Estimated by a model fitted to DFT

{"compound": "wurtzite GaN", "space_group": "P6_3mc", "system": "(Fe_i–Ni_i) defect complex", "method": "ML-HSE06", "Eb (isolated defects minus complex) for (Fe_i-Ni_i)^{••••} from Fe_i^{••} + Ni_i^{••} [eV]": -1.49}
{"compound": "zinc-blende GaAs", "space_group": "F-43m", "system": "Ge on Ga's site next to Sn on Ga's site", "method": "ML-HSE06", "Eb (isolated defects minus complex) for neutral defects [eV]": -0.28}
{"compound": "beta-Si3N4", "system": "(C_Si–Cd_Si) defect complex", "method": "surrogate HSE06", "Eb (isolated defects minus complex) for (C_Si-Cd_Si)′ from C_Si^{×} + Cd_Si′ [eV]": 1.11}
{"compound": "cubic BN", "system": "(Li_B–V_N) defect complex", "method": "ML-estimated HSE06", "Eb (isolated defects minus complex) for Fermi level at the valence band maximum [eV]": 3.28}
{"compound": "B4 ZnO", "system": "(Na_Zn–Sb_Zn) defect complex", "method": "ML-HSE06", "Eb (isolated defects minus complex) for Fermi level at the conduction band minimum [eV]": 0.59}
{"compound": "β-Ga2O3", "space_group": "C2/m", "system": "(Mg_Ga–Sr_Ga) defect complex", "method": "surrogate HSE06", "Eb (isolated defects minus complex) for (Mg_Ga-Sr_Ga)′′ from Mg_Ga′ + Sr_Ga′ [eV]": -0.4}
{"compound": "tetragonal rutile SnO2", "system": "(Mg_Sn–Fe_i) defect complex", "method": "estimated HSE06", "Eb (isolated defects minus complex) for (Mg_Sn-Fe_i)^{•} from Mg_Sn′ + Fe_i^{••} [eV]": 3.22}
{"compound": "2H-AlN", "system": "(Mg_Al–Co_i) defect complex", "method": "estimated HSE06", "Eb (isolated defects minus complex) for (Mg_Al-Co_i)^{•} from Mg_Al′ + Co_i^{••} [eV]": 1.48}
{"compound": "α-Al2O3", "system": "(Be_Al–La_Al) defect complex", "method": "ML-predicted HSE06", "Eb (isolated defects minus complex) for (Be_Al-La_Al)^{••} from Be_Al^{•} + La_Al^{•} [eV]": 1.05}
{"compound": "HfO2", "space_group": "Pca21", "system": "Lu on Hf's site next to Mg on Hf's site", "method": "estimated HSE06", "Eb (isolated defects minus complex) for Fermi level at the host's own trapped hole's level [eV]": 0.77}
{"compound": "cubic Y2O3", "system": "(Cu_Y–Sr_Y) defect complex", "method": "estimated HSE06", "Eb (isolated defects minus complex) for (Cu_Y-Sr_Y)′′′ from Cu_Y′′ + Sr_Y′ [eV]": -0.23}
{"compound": "zircon-type ZrSiO4", "system": "(Mg_Si–H_i) defect complex", "method": "estimated HSE06", "Eb (isolated defects minus complex) for Fermi level in the middle of the gap [eV]": 1.41}
{"compound": "4H-SiC", "space_group": "P6_3mc", "system": "(Cr_i–H_i) defect complex", "method": "ML-HSE06", "Eb (isolated defects minus complex) for (Cr_i-H_i)^{•••} from Cr_i^{••} + H_i^{•} [eV]": -0.44}
{"compound": "cubic CdTe", "system": "(Br_Te–O_Te) defect complex", "method": "ML-estimated HSE06", "Eb (isolated defects minus complex) for Fermi level at the valence band maximum [eV]": 0.16}
{"compound": "bixbyite In2O3", "space_group": "Ia-3", "system": "(S_O–Zn_In) defect complex", "method": "estimated HSE06", "Eb (isolated defects minus complex) for (S_O-Zn_In)′ from S_O^{×} + Zn_In′ [eV]": 0.66}
{"compound": "HfZrO4", "space_group": "Pc", "system": "(Cu_Hf–W_Hf) defect complex, alloy in an ordered configuration", "method": "ML-HSE06", "Eb (isolated defects minus complex) for (Cu_Hf-W_Hf)^{×} from Cu_Hf′′ + W_Hf^{••} [eV]": 1.05}
{"compound": "diamond cubic Si", "system": "(C_Si–Co_i) defect complex", "method": "ML-estimated HSE06", "Eb (isolated defects minus complex) for (C_Si-Co_i)^{•} from C_Si^{×} + Co_i^{•} [eV]": -0.11}
{"compound": "cubic Sc2O3", "space_group": "Ia-3", "system": "Y on Sc's site next to interstitial vanadium (V, which isn't a vacancy)", "method": "ML-HSE06", "Eb (isolated defects minus complex) for (Y_Sc-vanadium_i)′′ from Y_Sc^{×} + vanadium_i′ + e⁻ [eV]": 0.51}
{"compound": "α-quartz GeO2", "space_group": "P3_121", "system": "(Te_O–Ge_i) defect complex", "method": "surrogate HSE06", "Eb (isolated defects minus complex) for neutral defects [eV]": 0.84}
{"compound": "C", "space_group": "Fd-3m", "system": "(Sb_C–Sn_C) defect complex", "method": "ML-predicted HSE06", "Eb (isolated defects minus complex) for (Sb_C-Sn_C)^{•} from Sb_C^{•} + Sn_C^{×} [eV]": -3.4}
{"compound": "alpha-quartz SiO2", "system": "(Be_Si–Cu_i) defect complex", "method": "ML-HSE06", "Eb (isolated defects minus complex) for (Be_Si-Cu_i)′ from Be_Si′′ + Cu_i^{•} [eV]": 3.26}
{"compound": "zinc blende ZnS", "space_group": "F-43m", "system": "(C_Zn–V_Zn) defect complex", "method": "surrogate HSE06", "Eb (isolated defects minus complex) for Fermi level in the middle of the gap [eV]": 2.09}
{"compound": "Ge-I", "system": "(C_i–K_i) defect complex", "method": "ML-HSE06", "Eb (isolated defects minus complex) for neutral defects [eV]": 0.93}
{"compound": "zinc blende SiGe", "system": "B atom occupying a Si lattice site next to vanadium in an interstitial position, alloy in an ordered configuration", "method": "estimated HSE06", "Eb (isolated defects minus complex) for (B_Si-vanadium_i)^{•} from B_Si′ + vanadium_i^{••} [eV]": 0.9}
{"compound": "HfSiO4", "space_group": "I41/amd", "system": "Al on Si's site next to Y on Si's site", "method": "estimated HSE06", "Eb (isolated defects minus complex) for (Al_Si-Y_Si)′′ from Al_Si′ + Y_Si′ [eV]": -0.37}
{"compound": "sphalerite ZnSe", "system": "(Al_Zn–I_Se) defect complex", "method": "ML-HSE06", "Eb (isolated defects minus complex) for (Al_Zn-I_Se)^{••} from Al_Zn^{•} + I_Se^{•} [eV]": -0.47}
{"compound": "monoclinic ZrO2", "space_group": "P21/c", "system": "Sn on Zr's site next to interstitial Be", "method": "ML-estimated HSE06", "Eb (isolated defects minus complex) for Fermi level at the host's own trapped hole's level [eV]": 0.12}
{"compound": "InGaZnO4", "space_group": "P2/m", "system": "(P_O–Sr_In) defect complex, alloy in an ordered configuration", "method": "estimated HSE06", "Eb (isolated defects minus complex) for (P_O-Sr_In)^{×} from P_O^{•} + Sr_In′ [eV]": 0.48}
{"compound": "hexagonal La2O3", "system": "(Al_La–C_O) defect complex", "method": "ML-HSE06", "Eb (isolated defects minus complex) for (Al_La-C_O)^{••} from Al_La^{×} + C_O^{••} [eV]": 1.56}
{"compound": "bromellite (BeO)", "system": "(S_O–Sr_Be) defect complex", "method": "estimated HSE06", "Eb (isolated defects minus complex) for (S_O-Sr_Be)^{•••} from S_O^{••} + Sr_Be^{•} [eV]": 1.44}
{"compound": "2H-MoS2", "space_group": "P63/mmc", "system": "Ti on Mo's site next to Ti on Mo's site", "method": "ML-HSE06", "Eb (isolated defects minus complex) for Fermi level at the valence band maximum [eV]": 0.12}
{"compound": "ZB InP", "system": "(C_P–Ca_In) defect complex", "method": "ML-predicted HSE06", "Eb (isolated defects minus complex) for (C_P-Ca_In)′ from C_P′ + Ca_In′ + h⁺ [eV]": 0.14}